Crystal & Space group & System & Theory & Result \\
\hline
Mg2Al3ZnSi4B8 & No. 191 & (0001) surface plane & ML-RPBE & RPBE-calculated nitrogen adsorption energy ΔE_N* -0.41 eV \\
Ta8InC4 & No. 12 & (001) surface plane & ML-r2SCAN & ΔE_Cl* (r2SCAN) -2.68 eV \\
ScRu2B2 & No. 139 & (001) surface plane & ML-RPBE & RPBE-calculated carbon adsorption energy ΔE_C* 2.39 eV \\
Pd6Pt2B8Br3 & No. 2 & (001) surface plane & ML-r2SCAN & ΔE_H* (r2SCAN) -0.23 eV \\
Rb2Pt4As2Sn & No. 119 & (001) surface plane & ML-RPBE & DFT-RPBE CO adsorption energy -0.46 eV \\
Zr2Fe3Al & No. 166 & (10-14) surface plane & an ML model of the study of adsorption in HSE06 (starting from r²SCAN's structures) & HSE06 ΔE_ads(S) -3.27 eV \\
HfAl4Ge4 & Cm & (10-1) surface & ML-RPBE & RPBE-calculated hydrogen adsorption energy ΔE_H* -0.10 eV \\
Sc3Cu4SnPdPtRh2 & F-43m & (100) surface & an ML model of the study of adsorption in HSE06+D4 (starting from r²SCAN's structures) & adsorption energy of hydrogen from HSE06 with the D4 dispersion correction -0.77 eV \\
Ca2LaMg5 & No. 3 & (13-1) surface plane & ML-RPBE & RPBE-calculated oxygen adsorption energy ΔE_O* -2.66 eV \\
Be2SnSiP4 & I-4 & (100) surface & an ML model of the study of adsorption in HSE06+D4 (starting from r²SCAN's structures) & adsorption energy E_ads of OH calculated using HSE06 with the D4 dispersion correction -1.46 eV \\
CuLa3O8 & No. 14 & (011) surface plane & an ML model of the study of adsorption in HSE06 (starting from r²SCAN's structures) & HSE06 adsorption energy of CO -0.78 eV \\
Ho2Ni2Ge2P3 & No. 35 & (101) surface plane & ML-r2SCAN & ΔE_O* (r2SCAN) -0.98 eV \\
Cu2RhSn & No. 31 & (100) surface plane & ML-RPBE & RPBE-calculated hydrogen adsorption energy ΔE_H* -0.25 eV \\
Mg3Hg & No. 155 & (0001) surface plane & an ML model of the study of adsorption in HSE06 (starting from r²SCAN's structures) & HSE06 ΔE_ads(O) -1.53 eV \\
Nb2Ni2Pd & No. 127 & (201) surface plane & ML-RPBE & RPBE-calculated hydrogen adsorption energy ΔE_H* -0.69 eV \\
NiOsSb4 & No. 10 & (31-1) surface plane & ML-RPBE & RPBE-calculated chlorine adsorption energy ΔE_Cl* -0.50 eV \\
AuSn5 & No. 65 & (110) surface plane & ML-r2SCAN & ΔE_H* (r2SCAN) 0.34 eV \\
Pd2PtS6 & No. 99 & (102) surface plane & ML-RPBE & DFT-RPBE OH adsorption energy 0.32 eV \\
Mg4Ga4IrRh3In4 & No. 215 & (110) surface plane & ML-RPBE & RPBE-calculated carbon adsorption energy ΔE_C* 2.81 eV \\
Mg3SiN & Cmcm & (011) surface & an ML model of the study of adsorption in HSE06 (starting from r²SCAN's structures) & HSE06 ΔE_ads(F) -2.39 eV \\
Pr2Co2Cl & No. 194 & (10-12) surface plane & an ML model of the study of adsorption in HSE06+D4 (starting from r²SCAN's structures) & adsorption energy of hydrogen from HSE06 with the D4 dispersion correction -0.85 eV \\
RuCu2 & No. 123 & (110) surface plane & an ML model of the study of adsorption in HSE06 (starting from r²SCAN's structures) & HSE06 ΔE_ads(O) 0.20 eV \\
V3W4Mo4 & No. 139 & (112) surface plane & ML-RPBE & RPBE-calculated hydrogen adsorption energy ΔE_H* -0.70 eV \\
ScHf2Al2 & No. 127 & (110) surface plane & ML-BEEF-vdW, on RPBE's structures & N adsorption energy (BEEF-vdW) -2.82 eV \\